Surrogate-model predictions

Crystal, Method, Remark, Result
YGa₂ (10-11) on TmMg (100), estimated r²SCAN+rVV10, -, work of separation per unit area 2.38 J/m²
Mo₃B₂ (201) on Ba₂BiSbO₆ (11-20), estimated r²SCAN+rVV10, this method failed a lab check: work of separation, work of separation per unit area 2.14 J/m²
Cmcm TiSi2(010) on P-3m1 Ge2Sb2Te5(0001), estimated r²SCAN+rVV10, this method failed a lab check: work of separation, work of separation per unit area 1.32 J/m²
LiO (0001) on TcP₃ (100), estimated r²SCAN+rVV10, -, work of separation per unit area 3.45 J/m²
A15 W (110) on Cs₂SnCl₆ (100), estimated r²SCAN+rVV10, this method failed a lab check: work of separation, work of separation per unit area 0.54 J/m²
Ce(111) on N-ended Ta2N(11−21) (ε-Fe2N structure), estimated r²SCAN+rVV10, "this method has passed no lab check, and failed one on pairs that react", interface separation energy 3.12 J/m²
film of Pt (001) on ruthenium diboride-type OsB₂ (110), estimated r²SCAN+rVV10, "this method has passed no lab check, and failed one on pairs that react", interface separation energy 4.46 J/m²
Pd₄Se (100) on Ti (0001), estimated r²SCAN+rVV10, -, work of separation per unit area 5.37 J/m²
Ta₅B₆ (010) on WSi₂ (110), estimated r²SCAN+rVV10, -, work of separation per unit area 5.19 J/m²
Ti₃B₄ (001) on BaTe (100), estimated r²SCAN+rVV10, this method failed a lab check: work of separation, work of separation per unit area 0.91 J/m²
Pm-3m CuAu3(100) on P63/mcm Zr5Ge3(10-10), estimated r²SCAN+rVV10, -, work of separation per unit area 3.79 J/m²
La₄Ti₃O₁₂ (0001) on SiC₂N₄ (111), estimated r²SCAN+rVV10, -, work of separation per unit area 1.49 J/m²